ML-r²SCAN predicts that CrCoBi$_4$ in P$\bar{3}$1m has a universal anisotropy index of 1.45.
ML-r²SCAN+rVV10 predicts that Nb$_3$SeBr$_7$ in P3m1 has a universal anisotropy index of 1.64.